Estimated by a model fitted to DFT

| compound | theory | remark | work of separation [J/m²] |
|---|---|---|---|
| Re (0001) on a Ta3N5 (001) substrate | ML-estimated r²SCAN+rVV10 | this method failed a lab check: work of separation | 2.9 |
| P-62m TaN(10-10) on Fm-3m Co2FeAl(111) | ML-estimated r²SCAN+rVV10 | - | 3.95 |
| TiC (100) on a LaPd3 (111) substrate | ML-estimated r²SCAN+rVV10 | - | 1.89 |
| HoRh (100) on a RbCl (100) substrate | ML-estimated r²SCAN+rVV10 | this method failed a lab check: work of separation | 0.49 |
| Rb2CaH4 (001) on a BAs (110) substrate | ML-estimated r²SCAN+rVV10 | - | 0.3 |
| SrO (100) on a ZnP2 (001) substrate | ML-estimated r²SCAN+rVV10 | - | 0.76 |
| Cr3C2 (001) on an InAs (100) substrate | ML-estimated r²SCAN+rVV10 | this method failed a lab check: work of separation | 2.77 |
| ScGe (001) on a TiRe (100) substrate | ML-estimated r²SCAN+rVV10 | - | 3.79 |
| NiGe (111) (MnP type)/La (111) interface | ML-estimated r²SCAN+rVV10 | this method has passed no lab check, and failed one on pairs that react | 2.7 |
| Sr3GeO (100) on an InGaP2 (100) [zincblende (110)] substrate | ML-estimated r²SCAN+rVV10 | - | 1.15 |
| P-3m1 Ag2F(01-11) on Fm-3m TbTe(100) | ML-estimated r²SCAN+rVV10 | - | 1.74 |
| LaS (100) on a NbC (100) substrate | ML-estimated r²SCAN+rVV10 | - | 1.32 |
| Im-3m Ta(110) on R-3m RbSmSe2(0001) | ML-estimated r²SCAN+rVV10 | this method failed a lab check: work of separation | 0.33 |
| CaCl2 (100) on an AgInSe2 (101) substrate | ML-estimated r²SCAN+rVV10 | - | 0.35 |
| Pm-3m NbRh3(100) on Fm-3m Ir(100) | ML-estimated r²SCAN+rVV10 | - | 7.36 |
| Zr3Te (100) on a PrMg (110) substrate | ML-estimated r²SCAN+rVV10 | - | 1.97 |